Estimates, from a fitted model

Columns: ML-estimated volume per atom [Å³]; ML-estimated point of fusion [K]
Tl4GeO4 is 20.4 820
NaH8C5S2Br is 12.66 400
cubic Hg4As2S3 (Pa-3, cubic) is 24.1 640
Na3Fe2W3O12 is 12.20 1300
CaV0.9W0.1O3 is 10.97 2000
CrCd(SeCN)4 is 21.7 610
Mo4As2Pb2O15 is 14.26 1000
Ca2AlGe3 is 22.8 1200
AsSCl9O is 26.3 260
La2SrCl0.3I1.7O6.03 is 18.05 1700
barium hexafluoropalladate(IV) (BaPdF6) is 14.28 910
CsEr2Tl3Te5 is 35.9 1300
Hg2(K4TeO6)(K6TeO6)·2H2O is 16.78 830
Mg1.87Fe1.13O4 is 10.32 1800
orthorhombic Gd5C4 (Pnma, orthorhombic) is 19.17 1800
YInCo is 20.4 1300
monoclinic Nb9H3Cl3As4O5 (P21, monoclinic) is 15.52 1500
LaFe3 (Pm-3m) is 17.08 1400
Cs2Rb3Pb5S10 is 31.5 940
As2S5Sn2 is 23.4 800
triclinic K3InH8O7 (P-1, triclinic) is 11.10 730
KH3Ge is 16.83 500
K2Ca3Si8O20 is 13.69 1600
CoH7C9O3 is 10.93 530
RuGe2Te is 19.76 1200
dicesium chromium tetrachloride (Cs2CrCl4) is 32.5 780
Mg3V2Ge3N12 is 12.14 1400
Lu2Al5Pd3 is 17.26 1700
tetragonal LaPS4 (I41/amd, tetragonal) is 24.2 1400
Ta3TiO4 is 11.76 2300
K4V4Nb8SiO34 is 14.75 1400
KGdMnSe3 is 28.1 1400